# Learned estimates of DFT results for known or invented materials (not calculations)

With ML-r2SCAN+rVV10, we obtain for a-In–Si–Te (21 at.% In, 18 at.% Si and 61 at.% Te) (remark: a learned potential made the glass) an energy of formation of -0.1 eV per atom.

Calculations on LaK3Si2O7 [P6_3/mmc] with ML-r²SCAN yield a bulk modulus K of 69 GPa.

Calculations on K (110) in contact with ZrO2 (210) (polar orthorhombic hafnia structure) with ML-r2SCAN+rVV10 (remark: this method failed a lab check) yield a reversible work per unit area to separate the interface into two free surfaces of 0.7 J m-2.

Calculations on Eu3P6O6N8 [P-3] with ML-HSE yield a predicted bandgap of 3.6 eV.